Estimates from a network trained on simulations for known or invented materials

ML-r²SCAN+rVV10 run on RaSrNCl [R-3m], (01-18) surface finished: IP = 2.49 eV
ML-r²SCAN+rVV10 run on trigonal CsRbTlPtO4 [P-3m1, trigonal], (10-11) surface finished: IP = 3.28 eV